Q: What does ML-r²SCAN+U give for NiCo2HgO4 (space group #8) (remark: without LO-TO splitting)?
A: The highest Γ-point phonon frequency is 627 cm-1.

Q: What does ML-r²SCAN+U give for Li10Mg2Ni3O10 (space group #4) (remark: without LO-TO splitting)?
A: The highest Γ-point phonon frequency is 679 cm-1.

Q: What does ML-DFT (r2SCAN) give for Pd3Zn (space group #139) (remark: without LO-TO splitting)?
A: The highest Γ-point phonon frequency is 218 cm-1.

Task: estimate the ML-HSEsol result for cobaltite (CoAsS) (remark: without LO-TO splitting).
Answer: highest Γ-point phonon frequency 411 cm-1